Approximate values: calculated results with some random noise added.

Method: approximate r2SCAN; property: upper-bound migration barrier for 3D percolation; structure: migration of the In_Hf–V_Hf pair in HfO2 (P21/c, monoclinic, -5 charge state) (remark: The guest and the vacancy have formal charges of one sign, so they may repel, and be kept together only by the definition); value: about 3.88 eV.
According to approximate r2SCAN, the upper-bound migration barrier for 3D percolation for Ta interstitial migration in YF3 (Pnma, orthorhombic, +2 charge state, unpaired electrons: 1) equals 1.86 eV.
Estimated upper-bound migration barrier for 3D percolation for C interstitial migration in WSe2 (P63/mmc, bulk 2H, neutral) (approximate r2SCAN): about 3.59 eV.
The short answer is that the approximate r2SCAN upper-bound migration barrier for 3D percolation for Si interstitial migration in GaN (+4 charge state) (remark: In r2SCAN another form that isn't compact lies up to 0.1 eV below the one that the barrier counts from) is about 2.25 eV.
Based on approximate r2SCAN, the upper-bound migration barrier for 3D percolation for Be interstitial migration in WSe2 (P63/mmc, bulk 2H, +2 charge state) is estimated at 3.39 eV.
